Machine-learning estimates, not calculations

When Cmcm Y₃Ge₄(001)/F4̄3m copper(I) bromide (110) is calculated with estimated r2SCAN+rVV10 (remark: this method failed a lab check: work of separation), the work of separation is 1.3 J/m². We ran estimated r2SCAN+rVV10 on Fm3̄m gold(100)/Fm3̄m niobium carbide (100) and found that its work of separation is 1.9 J/m². When Im3̄m tungsten(111)/P3₁21 IrGe₄(101̄0) is calculated with estimated r2SCAN+rVV10, the work of separation is 3.8 J/m². When Au(001) on B-ended ReB2(0001) (rhenium diboride structure) is calculated with estimated r2SCAN+rVV10 (remark: this method has passed no lab check, and failed one on pairs that react), the work of separation is 1.8 J/m². We ran estimated r2SCAN+rVV10 on P2₁/c Pd₇Se₂(101̄)/Fm3̄m lead(100) and found that its work of separation is 2 J/m². We ran estimated r2SCAN+rVV10 on P6₃mc Ru₇B₃(101̄0)/R3̄m diyttrium carbide (101̄4) and found that its work of separation is 3.8 J/m². When Pm3̄m FeNi₃(100)/P6₃/mmc scandium oxysulfide (0001) is calculated with estimated r2SCAN+rVV10 (remark: this method failed a lab check: work of separation), the work of separation is 1.7 J/m². We ran estimated r2SCAN+rVV10 on I4/mcm Zr₂Ni(101)/P6₃/mmc PtSb(101̄1) and found that its work of separation is 3.8 J/m².